Compound & Symmetry & Case & Theory & Remark & VBM depth below vacuum [eV] \\
\hline
CoInScO₄ & P1̄ & (021) slab & ML-r2SCAN & - & 4.9 \\
Ga₄Tl₃RbSe₈ & Cmmm & (010) slab & ML-r²SCAN+rVV10 & - & 4.6 \\
MnMoO4 & C2/m & (110) surface & ML-r2SCAN & - & 5.5 \\
In2Ge2Te5 & P1 & (111) surface & ML-r²SCAN+rVV10 & - & 5.1 \\
Bi₂Ca₂O₅ & P2₁/m & (100) slab & ML-r2SCAN & - & 5.2 \\
CrPtKO₄ & C2/m & (001) slab & ML-r²SCAN+rVV10 & - & 1.6 \\
Pb₂FeSbO₈ & Immm & (010) slab & ML-r²SCAN+U & - & 7.5 \\
Ra₃P₂O₈ & R3̄m & (0001) slab & ML-r2SCAN & - & 4.3 \\
Rb₂ThTa₂O₈ & P2₁/c & (110) slab & ML-r²SCAN+rVV10 & - & 5.0 \\
Cu₂CaO₃ & I4̄m2 & (116) slab & ML-r2SCAN & - & 4.6 \\
GdBaLiS₃ & Cmcm & (041) slab & ML-r²SCAN+rVV10 & - & 5.0 \\
AgLuBa₂O₄ & P3̄m1 & (101̄2) slab & ML-r2SCAN & - & 3.5 \\
SrBa₃Ge₁₂C₄O₃₆ & P6̄c2 & (112̄2) slab & ML-r2SCAN & - & 6.2 \\
Nb₃Ba₄Te₄I₇ & P3̄m1 & (101̄0) slab & ML-r2SCAN & - & 4.0 \\
Na₂S₂ & P6₃/mmc & (101̄0) slab & ML-r²SCAN+rVV10 & - & 3.3 \\
Cr₂CdSe₄ & Fd3̄m & (331) slab & ML-r²SCAN+rVV10 & - & 5.2 \\
CdScF₆·5H₂O & C2 & (001) slab & ML-r²SCAN+U+rVV10 & - & 8.0 \\
GaFeNd₃Se₇ & P6₃ & (101̄0) slab & ML-r²SCAN+rVV10 & 4f levels left out & 4.9 \\
phenakite (Be₂SiO₄) & - & (101̄1) slab & ML-r2SCAN & - & 7.4 \\
Ti₅NaN₇ & Cmcm & (130) slab & ML-r2SCAN & - & 4.4 \\
BeSi₆GeN₁₀ & P1 & (11̄0) slab & ML-r2SCAN & - & 5.8 \\
TiZr₇O₈Se₈ & R3 & (101̄0) slab & ML-r²SCAN+rVV10 & - & 6.1 \\
Na6(HO4)(HO3) & P21 & (10-2) surface & ML-r2SCAN & - & 3.2 \\
K3Rb3Po2Se & P21 & (100) surface & ML-r²SCAN+rVV10 & - & 2.9 \\
Sn₃LiSiSe₄Br₃ & P3m1 & (112̄0) slab & ML-r2SCAN & - & 5.5 \\
Ca₂Tl₂O₅ & Cmcm & (101) slab & ML-r2SCAN & - & 5.2 \\
GeMn₂O₄ & I4/mmm & (101) slab & ML-r²SCAN+U & - & 4.7 \\
La4PtO8 & Cmmm & (110) surface & ML-r2SCAN & - & 3.0 \\
SnCd₃Cl₈ & I4/mmm & (112) slab & ML-r2SCAN & - & 7.1 \\
LiSm2SeO6 & P21/c & (011) surface & ML-r2SCAN & 4f levels left out & 4.8 \\
dibasic lead sulfate (Pb₃O₆S) & P2₁/m & (101̄) slab & ML-r2SCAN & - & 5.6 \\
AlIn₂N₃ & Cmc2₁ & (010) slab & ML-r2SCAN & - & 5.4 \\